All values below are estimates from a machine-learned model of what the named method would give, not calculations or measurements. Some random noise has been added.

Applied to the interface between Al (001) and TaSi$_{2}$ (0001) (C40 type) containing 4.1e14 O atoms per square centimetre (remark: not checked against measurements), estimated r²SCAN gives the interfacial work of separation as 1.85 J m⁻².
Question: For a pair made of Si-site P and a Mn interstitial defect in zinc-blende SiGe (compositionally ordered alloy), what is the binding energy (positive if they attract) (between neutral defects) in estimated HSE06? Answer: about 0.6 eV.
For Zn on Ca's site next to interstitial Cl in CaF2 (Fm-3m), we find the estimated HSE06 binding energy for neutral pair from neutral constituents (positive if bound) to be 2.5 eV.
The complex binding energy for neutral defects (positive means attraction) that estimated HSE06 assigns to the complex formed by Cu in an interstitial position and N on the As site (Cuᵢ–N_As) in B3 aluminium arsenide is 0.6 eV.
For the HfGe$_{2}$/Si (001) interface with one Mo atom in an interstitial position (remark: an idealized interface), we find the estimated r²SCAN solute segregation energy (energy with the dopant at its preferred interface site less that with it in the semiconductor) to be -1.2 eV.
Next is a H–P defect pair (H_Te–P_Te) in cadmium telluride, where estimated HSE06 puts the binding energy (positive if they attract) (between neutral defects) at about 0.79 eV.
Method: estimated r²SCAN; property: dopant segregation energy; structure: substitutional Sn sitting between the Ta film and the Si (001) surface (remark: an idealized interface); value: -0.12 eV.
Property: complex binding energy (energy released on pairing) for neutral defects; system: the complex formed by an Ag-on-Zn substitution and a Ga vacancy defect in indium gallium zinc oxide (No. 10, compositionally ordered alloy); estimated HSE06 value: about 1.24 eV.
We consider a substitutional N atom at the interface between NiSi$_{2}$ and Si (110) (remark: an idealized interface), for which the estimated r²SCAN dopant segregation energy (best interface site relative to the semiconductor interior, negative if the interface is preferred) is -1.8 eV.
With exchange and correlation described by estimated HSE06, the E_b for neutral defects (isolated defects minus complex) for a hydrogen–rhenium defect pair (H_i–Re_Ge) in α-Ge is about 2.08 eV.
Next is Mn on Ge's site next to Pd on Ge's site in diamond-cubic Ge (Fd-3m), where estimated HSE06 puts the association energy (neutral pair from neutral constituents, energy cost of separating the pair) at 0.4 eV.
The estimated HSE06 data give the binding energy of the complex (neutral pair from neutral constituents, positive if bound) for the $\mathrm{Mo_{i}}$-$\mathrm{Mn_{Ge}}$ complex in diamond-cubic germanium (Fd$\bar{3}$m) as 2.7 eV.
Applied to a film of La (111) on VB (101) (CrB type) with an amount of C equivalent to 3/4 ML at the interface (remark: this method has passed no lab check, and failed one on pairs that react), estimated r2SCAN+rVV10 gives the relaxed film-substrate work of separation as 2.71 J m⁻².
Using estimated HSE06, we find that the binding energy (positive if they attract) (between neutral defects) for the tin–vacancy complex (SnTi–VTi) in rutile titanium dioxide is 0.3 eV.
